Properties predicted by machine learning for known or invented materials.

With ML-HSE06, we obtain for trigonal RbLu4TlZn2Se9 (P3) an electronic permittivity of 5.99.
Calculations on Si(111) contacted by Nb4N5 with ML-r2SCAN with HSE06 band edges (remark: this method failed a lab check) yield an electron barrier of 0.51 eV.
With ML-r2SCAN with HSE06 band edges, we obtain for Si(111) contacted by HfGa2 (remark: this method failed a lab check) an electron barrier of 0.35 eV.
With an ML model of a dielectric-dependent hybrid with spin–orbit coupling, we obtain for the PbZrO3/KTaO3 interface, coherently strained to (001)-oriented Sr0.5Pb0.5ZrO3 (remark: this method failed a lab check) a hole barrier from the first layer into the second of 0.66 eV.
With an ML model of a learned potential, we obtain for melt-quenched amorphous Sb0.35Se0.46S0.19 a density of 4.85 g/cm³.
Calculations on cubic Fe7Cu intermetallic (Im-3m) with ML-r2SCAN, quasi-harmonic to first order yield a mean linear thermal expansion at 300 K by r2SCAN of 11.6 10⁻⁶/K.
Calculations on rhombohedral sodium bismuth selenide Na3BiSe3 (R3c) with ML-r2SCAN yield an electronic permittivity by r2SCAN of 6.03.
With ML-r2SCAN, we obtain for Ti2FeCoSi (P1) an estimated band gap of 0.00 eV.
Calculations on orthorhombic IrTeI (Pmmn) with ML-r2SCAN+rVV10 yield an estimated band gap of 0.00 eV.
Calculations on V_Mg migration in monoclinic silver magnesium chromium oxide AgMgCr2O8 (C2/m) (ion charge: 2, path: the easiest) with ML-HSE06 on a learned potential's paths yield a migration barrier of 1.47 eV.
Calculations on melt-quenched amorphous silicon-nitrogen-hydrogen (55 at.% Si, 4 at.% N and 41 at.% H, mass density 2.162 g cm⁻³) with ML-r2SCAN (remark: a learned potential made the glass) yield a static dielectric constant of 11.9.
Calculations on orthorhombic C7H7ClN4O (Pna21) with ML-r2SCAN yield a hole mass of 6.9 m_e.
Calculations on In0.625Ga0.375As0.25P0.75/In0.0625Al0.9375As on In0.125Al0.875As(001) with ML-HSE06 with spin–orbit coupling (remark: this method failed a lab check) yield an electron barrier from the first layer into the second of 0.33 eV.
With ML-r2SCAN+rVV10, we obtain for triclinic C12Rb16BrNO3 (P-1) a mean electron effective mass of 1.20 m_e.
Calculations on Sc and W on each other's sites in Sc3W (Fm-3m) (charge: 0) with ML-r2SCAN yield an energy to exchange two nearby atoms of 0.32 eV.
With ML-r2SCAN with HSE06's shift, we obtain for amorphous Te86Co14 oxide (remark: a learned potential made the glass; this method failed a lab check) an estimated Tauc gap of 3.47 eV.